Estimates, from a fitted model

# ML-estimated band gap [electron volts]
Pr2Hf2ZnO8 | 4.8
Ga0.42In0.58P (space group F-43m) | 1.9
BiEuO3 | 2.6
CsNb2Se10Te | 1.3
Te0.02Sn0.98S | 1.1
TbV1.9N0.1BiO8 | 2.6
EuF7I | 3.4
H2O4PbPr4S4 | 2.6
Ag3As2K6Li6Sb3 | 1.1
Ba3O12Si3Ti2 | 2.2
Cs4GeSb4Se12 | 1.4
La0.99V1.01O2.28N0.66 | 0.72
CdInS7Sm3 | 2.4
As3NaO12Zn4 | 4.0
ILaSe (space group P4/nmm) | 2.9
CuBiSe0.02S0.98O | 1.1
K2Na2Al2PdS6 | 2.1
Cd0.1Mg0.9Se | 3.7
Na3O13PW3 | 3.7
Cu2ZnSn0.71Si0.29S4 | 1.8
Zn5Te3S2 | 2.4
Gd3Bi0.03Y4.97O12 | 5.4
Ho2Se3 | 2.0
AgCr4RhS8 (space group F-43m) | 0.9
RbLaGeS4 (space group P212121) | 3.5
Cl12P5Tl5 (space group P-4) | 3.0
Sn2SbS1.82Se0.18I3 | 1.6
LuRbTe2 | 2.5
LiPrTe2 | 1.6
Br3GaH6O3 (space group P2_1/c) | 5.2
Na2O2Pd | 1.7
KPr0.96Ce0.04Se2 | 2.7